Surrogate-model predictions

[surrogate r2SCAN+rVV10] P63/mmc Ti2AlN(0001) on P-6m2 NbN(10-11): separation work = 4 J m⁻²
[surrogate r2SCAN+rVV10] Ni2Ge(100) (Pnma) on a LiPb(01-12) (R-3m) substrate: separation work = 1.6 J m⁻²